Estimates, from a fitted model

For each compound: ML-estimated band gap [electronvolts]; ML-estimated volume per atom [Å^3]; ML-estimated Youngs modulus [GPa]; ML-estimated Debye temperature [K]; ML-estimated shear modulus μ [gigapascals]
Pb0.98Ge0.02S, 0.46 26.1 73 190 28.8
Eu2Ti0.01Zn0.99Ge2S6O, 2.33 22.7 61 265 23.7
ZnAsAlTeS3, 2.09 24.5 46.4 249 18.6
OAlCl4, 3.53 24.7 18.7 211 7.5
Nb2SrSb3ClO10, 2.81 15.65 88 326 35.7
Pb2FeO5, 1.43 13.22 128 292 49.0
CuBiSe0.21S0.79O, 1.00 16.58 89 268 36.4
SnY2S5, 1.49 20.6 94 327 37.3
Ba0.11Eu0.89TiO3, 1.71 12.18 243 520 99
InTb4SbS9, 2.06 22.4 78 272 31.0
Cd2MgS3, 3.21 24.0 49.0 245 17.9
PbMo0.41W0.59O4, 3.63 14.91 65 230 24.9
Sb1.84Ru0.16O3, 2.08 16.15 56 266 23.1
In0.96Ga0.04N, 0.99 15.20 150 392 60
SrNiSO, 1.03 17.62 83 294 31.1
Rb2VTe0.1AgS3.9, 1.78 28.3 22.1 177 8.8
SrGa2S4, 3.98 23.6 61 290 24.3
FeS0.05Se0.95, 0.81 19.05 51 207 20.2
Na3MoBr0.15Cl0.85O4, 4.61 16.94 43.4 309 17.4
NaAsS (Pnma, orthorhombic), 1.92 24.1 28.8 233 11.4
MgGd2Se4, 2.48 27.6 54 213 20.5
H10S2N18Cl2O2 (P-1), 4.91 11.36 16.6 270 6.5
CsSn0.9Ge0.1Br3, 1.81 38.4 22.0 137 8.3
Cu1.6Zn0.4O, 1.99 12.72 52 250 20.0
Li0.13Ag0.87GaSe2, 1.87 24.1 47.1 201 17.3
CuFe2Se3.42Te0.58, 0.26 19.92 65 233 24.8
MgPrS3, 2.36 21.5 86 329 35.1
Ba3Cs2S4, 3.71 35.5 38.1 184 14.8
Ti0.2Hf0.8Se2, 0.59 24.1 56 198 23.1
Sr2ZnSi2Se7, 3.07 26.4 52 234 20.3
Ba3In2(AsO4)4 (P21/c), 3.47 14.93 82 330 32.5
Mn0.25Cd0.75Sb, 0.32 30.6 45.0 177 17.1